Task: estimate the ML-r²SCAN+rVV10 with HSE06 band edges result for Si(111) [Fd$\bar{3}$m] on Bi$_{2}$Te$_{3}$(0001) [R$\bar{3}$m].
Answer: valence band offset ΔE$_{v}$ (positive if lower in Bi$_{2}$Te$_{3}$) 0.30 eV

Q: What does ML-r²SCAN+rVV10 with HSE06 band edges give for C2/m BaBiO3(111) on P-3m1 HfSe2(0001)?
A: The valence band offset ΔE$_{v}$ (positive if lower in HfSe$_{2}$) is 0.06 eV.